All values below are estimates from a machine-learned model of what the named method would give, not calculations or measurements. Some random noise has been added.

Based on surrogate HSE06, the cluster binding energy (isolated neutral vacancy and dopants minus the neutral cluster) for a complex of one vacancy and one Al and three C on adjoining lattice sites in Si is estimated at 2.1 eV.
The surrogate HSE06 prediction for the incremental binding energy (separate cluster and interstitial minus the combined complex, all neutral) of the complex formed when the Al_i defect joins a vacancy decorated with two In on adjacent substitutional sites in Si (Fd-3m) is about 3.3 eV.
The surrogate HSE06 functional places the neutral-interstitial binding energy for an extra Pt atom between lattice sites added to a complex of one vacancy and two Be on adjoining lattice sites in Si (Fd-3m) at 4.05 eV.
Q: What is the surrogate HSE06 neutral-pair binding energy for the first-neighbour pair formed by Be substituting for Si and an interstitial F atom in SiGe (F-43m)? A: 1.3 eV.
Entry for an interstitial Cu atom attached to the vacancy-centred As4V cluster in silicon: surrogate HSE06 trapping energy (energy released when the neutral cluster binds one more neutral interstitial) = about 3.2 eV.
The entry for the first-neighbour pair formed by the Bi_Ge substitutional defect and the N_i defect in Ge records the surrogate HSE06 pair binding strength (energy by which the neutral pair lies below its separate neutral constituents) as 0.8 eV.
With exchange and correlation described by surrogate HSE06, the binding energy (neutral pair relative to its separate neutral parts, positive if bound) for Bi occupying one Si site and Sb substituting for Ge side by side in SiGe (F-43m) is 0.12 eV.
Surrogate HSE06 total complex binding energy (summed formation energies of the neutral constituents minus that of the neutral cluster) for a dopant-vacancy complex of composition GaIn2V in Ge: about 2.8 eV.
The value we adopt for the surrogate HSE06 binding energy (energy released when two neutral defects form a neutral pair) of interstitial Cr and Ga occupying one Ge site side by side in Ge (Fd-3m) is 1.3 eV.
Within the surrogate HSE06 approximation, the binding energy of the added interstitial for the dopant-decorated vacancy Zn4V in silicon after capturing an extra Hf atom between lattice sites (remark: all defects neutral) takes the value 2.1 eV.
We report the surrogate HSE06 pair binding strength (energy by which the neutral pair lies below its separate neutral constituents) for the nearest-neighbour configuration of a single Cr interstitial and a single Mg atom replacing Ge in Ge (Fd-3m) as 1.49 eV.
For a complex of one vacancy and two In on adjoining lattice sites in silicon with interstitial Al attached, surrogate HSE06 gives the attachment energy (one extra neutral interstitial joining a neutral cluster, positive if bound) as 3.04 eV.
Our surrogate HSE06 estimate of the binding energy (neutral pair relative to its separate neutral parts, positive if bound) for SiGe with C on the Ge sublattice sitting right next to the Cr_i defect is 0.2 eV.
